Estimated by a model fitted to DFT

At the ML-predicted HSE level, a defect pair of Te substituting for Si and Cl substituting for C in 3C-SiC in F-43m, #216 shows a pairing energy ((Cl$_{\mathrm{C}}$–Te$_{\mathrm{Si}}$)$^{+}$ formed from Cl$_{\mathrm{C}}^{+}$ + Te$_{\mathrm{Si}}^{2+}$ + 2 e⁻, positive if bound) of 0.78 eV.